# Learned estimates of DFT results for known or invented materials (not calculations)

Al5 Ba1 In1 Sr4 (space group P-6m2)
functional: ML-r2SCAN meta-GGA
plasma frequency: 2.46 eV

H1 K1 Se1 (space group I4/m)
functional: ML-HSE06 hybrid DFT
predicted band gap: 4.01 eV

Pb3 Pt4 (space group Immm)
functional: ML-HSE06 hybrid DFT
predicted band gap: 0.00 eV

I41md TaP(103) on I-42d CuGaS2(101), fit 2
functional: ML-r2SCAN+rVV10
remark: this method failed a lab check
work of separation: 1.03 J/m²